Estimated by a model fitted to DFT

Task: estimate the estimated HSE06 result for As_{N}–S_{N} in w-aluminum nitride (remark: shallow levels aren't counted).
Answer: trap level E_t − E_v (0/+) 5.19 eV

Task: estimate the surrogate r2SCAN result for Pd migration by the interstitial mechanism in SnO2 in P42/mnm (rutile, charge +1).
Answer: migration barrier 0.39 eV

Task: estimate the surrogate HSE06 result for Si_{Be}–Y_{Be} in wurtzite beryllium oxide in P6₃mc.
Answer: E_b (E_F at the CBM, positive if bound) 1.49 eV

Q: What does ML-HSE06 give for Cl_{S}–Crᵢ in zinc-blende ZnS in F4̄3m (remark: shallow levels aren't counted)?
A: The trap level E_t − E_v (2+/3+) is 0.45 eV.

Q: What does estimated HSE06 give for C_{Ga}–Zn_{Ga} in 3C-gallium phosphide (remark: shallow levels aren't counted)?
A: The trap level E_t − E_v (2−/−) is 1.99 eV.

Task: estimate the surrogate HSE06 result for Clᵢ–Liᵢ in diamond cubic silicon.
Answer: E_b (Clᵢ• + Liᵢ• -> (Clᵢ–Liᵢ)••, positive if bound) -0.04 eV

Q: What does ML-predicted HSE06 give for Ge_{In}–Zr_{In} in InGaZnO₄ (IGZO) in P2/m (ordered alloy structure)?
A: The E_b (Ge_{In}• + Zr_{In}• -> (Ge_{In}–Zr_{In})••, positive if bound) is -0.22 eV.

Task: estimate the ML-predicted HSE06 result for Ga_{Ge}–Zn_{Ge} in germanium-I.
Answer: E_b (E_F at midgap, positive if bound) -0.75 eV